Machine-learning estimates, not calculations

Formula & Method & Remark & Result \\
\hline
cubic MgAl2O4(111)/monoclinic ScAl3N4(010) [wurtzite (11-20)] interface & estimated r2SCAN+rVV10 & - & work of separation (WoS) 2.4 J m⁻² \\
Fe(110) on top of C-ended Ti3AlC(111) & estimated r2SCAN+rVV10 & this method has passed no lab check, and failed one on pairs that react & interfacial cleavage energy 4.8 J m⁻² \\
trigonal Sb2Te(0001)/body-centered cubic Mo(111) interface & estimated r2SCAN+rVV10 & - & work of separation (WoS) 2.9 J m⁻² \\
I4/mmm Mn3Ga(001) on I-4 Ni3P(100) & estimated r2SCAN+rVV10 & - & work of separation (WoS) 3.7 J m⁻² \\
orthorhombic Pb2OClF(111)/tetragonal Ba2CaWO6(110) interface & estimated r2SCAN+rVV10 & - & work of separation (WoS) 0.8 J m⁻² \\
cubic ScB12(111)/hexagonal PbI2(0001) [4H polytype] interface & estimated r2SCAN+rVV10 & this method failed a lab check: work of separation & work of separation (WoS) 0.3 J m⁻² \\
monoclinic CuAl(11-2)/monoclinic ZrS3(001) interface & estimated r2SCAN+rVV10 & this method failed a lab check: work of separation & work of separation (WoS) 1 J m⁻² \\
tetragonal BaO2(001)/cubic Si(110) interface & estimated r2SCAN+rVV10 & - & work of separation (WoS) 2.9 J m⁻² \\
hexagonal LaCu2(0001)/t-ZrO2(100) interface & estimated r2SCAN+rVV10 & this method failed a lab check: work of separation & work of separation (WoS) 1.6 J m⁻² \\
orthorhombic Ni2Si(100)/monoclinic TaS3(10-1) interface & estimated r2SCAN+rVV10 & - & work of separation (WoS) 1.5 J m⁻² \\
Rh(111) on top of SnO(001) & estimated r2SCAN+rVV10 & this method failed a lab check: a work of adhesion's change between two substrates & interfacial cleavage energy 2.1 J m⁻² \\
cubic HoTl(110)/tetragonal Mo3B2(110) interface & estimated r2SCAN+rVV10 & - & work of separation (WoS) 3.5 J m⁻² \\